Pmn2_1 AgCd2GaS4(100) grown on F-43m BAs(111)B | ML-r2SCAN+rVV10 with HSE06 band edges | valence-band offset (AgCd2GaS4 minus BAs): -1.4 eV
orthorhombic Cs5GeAs3(112) (Pnma) | ML-DFT (r2SCAN) | DFT-r2SCAN adsorption energy of atomic chlorine: -2.0 eV
amorphous Ni86B10Si4 | ML-DFT (r2SCAN) (remark: a learned potential made the glass) | density: 8.6 g/cm3
Ni9IrGa2 (P4/mmm), (100) surface | ML-DFT (r2SCAN) | electron work function: 4.6 eV
cubic V2SiS4 (Fd-3m), H(i) | an ML model of the study of a defect (r2SCAN, against HSE06's band edges) (remark: further charges may be stable) | defect formation enthalpy at mid-gap E_F under the growth conditions most favourable to the defect: 1.9 eV
ZnCu2Pd9Pt2Au (P2/m), (001) surface | ML-DFT (r2SCAN) | DFT-r2SCAN adsorption energy of atomic oxygen: 1.7 eV
a-SiO2/(In,Sm)O_x/a-HfO2 (In:Sm = 75:25 in the interlayer) | ML-DFT (r2SCAN) (remark: a learned potential made the glass; this method failed a lab check; the HfO2 is largely crystalline) | ΔV_T: -0.24 V
Pm-3m YB6(111) on Fm-3m Co(111) | ML-r2SCAN+rVV10 (remark: this method failed a lab check) | work per unit area to separate the interface into two free surfaces: 3.2 J/m2
rhombohedral YbCd7Ga4Hf4S8 (R3m) | ML-r2SCAN+rVV10 | shear modulus of elasticity: 30 GPa
Fm-3m PbSe(100) deposited on Fd-3m Si(110), lattice match 2 | ML-r2SCAN+rVV10 (remark: this method failed a lab check) | work per unit area to separate the interface into two free surfaces: 1.1 J/m2
Sr3Ti2RuO9 (P-3m1), (10-10) surface, from the bulk band edges | ML-DFT (r2SCAN) | valence band maximum below the vacuum level: 4.7 eV
Mo(111)/monolayer MoSSe (S side down) contact | ML-r2SCAN+rVV10 with HSE06 band edges (remark: this method failed a lab check) | n-type barrier height: 0.7 eV
orthorhombic CsSmSiS4 (P2_12_12_1), N(S), under the most favorable growth conditions for the defect | ML-r2SCAN+rVV10 with HSE06 band edges (remark: further charges may be stable) | defect formation enthalpy with the Fermi energy at midgap: 1.9 eV
tetragonal rubidium ferrite (RbFeO2) (P4_12_12), Fe and Rb on each other's sites, charge: 0 | ML-r2SCAN+U | defect formation energy E_form of a closely spaced antisite pair: 4.5 eV
Im-3m Nb(100) on P63/mmc InGaO3(0001), fit 2 | ML-r2SCAN+rVV10 (remark: this method failed a lab check) | work per unit area to separate the interface into two free surfaces: 3.2 J/m2
tetragonal MgTi2Ga2 (P4/mbm) | ML-DFT (r2SCAN) | free-carrier plasma frequency: 1.7 eV
crystalline Ir3Pt gate on a-Al2O3, interfacial oxygen 7 nm⁻² | ML-DFT (r2SCAN) (remark: a learned potential made the glass; this method failed a lab check) | effective workfunction Φ_eff: 6.5 eV
MgTi3Se6 (C2/m) | ML-r2SCAN+rVV10 | free-carrier plasma frequency: 2.0 eV
orthorhombic K2Cu(CO3)2 (Fdd2) | ML-r2SCAN+rVV10 | conduction-band effective mass: 12 mₑ
a-HfO₂–SiO₂–MgO–Nb₂O₅ (55.1 mol% HfO₂, 21.4 mol% SiO₂, 21.4 mol% MgO, 2 mol% Nb₂O₅) | ML-DFT (r2SCAN) (remark: a learned potential made the glass) | static relative permittivity ε_r: 14
P-3m1 CaMg2Bi2(0001) covered by Fd-3m LaRh2(100) | ML-r2SCAN+rVV10 with HSE06 band edges (remark: this method failed a lab check) | n-type barrier height: 0.6 eV
hexagonal BeMoN2 (P6_3mc) | ML-r2SCAN+rVV10 | bulk modulus K: 299 GPa
S11Sb63Te26 glass | ML-r2SCAN with HSE06's shift (remark: a learned potential made the glass; this method failed a lab check) | estimated optical gap E_opt from Tauc extrapolation: 0.4 eV
triclinic Pd2Ag13 (P-1) | ML-DFT (r2SCAN) | resistivity ρ at 300 K: 2.7 μΩ-cm